Estimated by a model fitted to DFT

compound	functional	remark	interfacial work of separation [J m-2]
film of AgMg (110) on VB (101) (CrB type)	ML-estimated r2SCAN+rVV10	this method has passed no lab check, and failed one on pairs that react	2.46
tetragonal MoSi₂ (101) deposited on β-W (110)	ML-estimated r2SCAN+rVV10	-	4.76
Fm-3m Al(111) on Im-3m Nb(110)	ML-estimated r2SCAN+rVV10	-	3.57
tetragonal NbPd₃ (112) deposited on fcc Pt (100)	ML-estimated r2SCAN+rVV10	-	4.69
ε-Cu₁₅Si₄ (100) deposited on bcc Cr (100)	ML-estimated r2SCAN+rVV10	-	3.14
cubic ZnGa₂O₄ (110) deposited on orthorhombic BaMgF₄ (010)	ML-estimated r2SCAN+rVV10	-	0.82
P6422 TaSi2(10-11) on P6/mmm ZrB2(10-11)	ML-estimated r2SCAN+rVV10	-	3.21
cubic BaSe (100) deposited on pyrochlore La₂Sn₂O₇ (100)	ML-estimated r2SCAN+rVV10	-	1.17
orthorhombic Ag₃Sn (001) deposited on cubic YZn (100)	ML-estimated r2SCAN+rVV10	-	2.38
cubic ZrMo₂ (110) deposited on orthorhombic MgSiN₂ (010)	ML-estimated r2SCAN+rVV10	this method failed a lab check: work of separation	2.59
tetragonal TiAl₃ (101) deposited on cubic ScAs (100)	ML-estimated r2SCAN+rVV10	-	1.74
Fm-3m Co(111) on R-3m Ti8C5(01-12)	ML-estimated r2SCAN+rVV10	-	3.78
P-6m2 NbN(10-11) on Pm-3m LaAlO3(110)	ML-estimated r2SCAN+rVV10	this method failed a lab check: work of separation	2.63
orthorhombic CaTiO₃ (010) deposited on orthorhombic Ag₂O₃ (010)	ML-estimated r2SCAN+rVV10	-	1.93
cubic ScAs (100) deposited on orthorhombic Sb₂S₃ (100)	ML-estimated r2SCAN+rVV10	this method failed a lab check: work of separation	0.52
Pm-3m MgAu(100) on Fm-3m CaF2(111)	ML-estimated r2SCAN+rVV10	this method failed a lab check: work of separation	0.75
hexagonal Tm (0001) deposited on tetragonal CuAl₂ (110)	ML-estimated r2SCAN+rVV10	-	2.95
film of Rh (111) on IrSi (011) (MnP type)	ML-estimated r2SCAN+rVV10	this method has passed no lab check, and failed one on pairs that react	3.97
cubic YPd₃ (100) deposited on tetragonal FePt (001)	ML-estimated r2SCAN+rVV10	-	3.73
film of Ta (110) on Hf-terminated HfB₂ (0001) (aluminium diboride type)	ML-estimated r2SCAN+rVV10	this method has passed no lab check, and failed one on pairs that react	4.96
Fd-3m HfW2(110) on C2/c GdNbO4(010)	ML-estimated r2SCAN+rVV10	this method failed a lab check: work of separation	2
rhombohedral Al₂O₃ (11-23) deposited on tetragonal RbAgO (110)	ML-estimated r2SCAN+rVV10	-	1.04
Fm-3m LaMg3(111) on I-42d AgGaSe2(101)	ML-estimated r2SCAN+rVV10	this method failed a lab check: work of separation	2.31
cubic CsHgF₃ (100) deposited on tetragonal MgH₂ (100)	ML-estimated r2SCAN+rVV10	-	2.01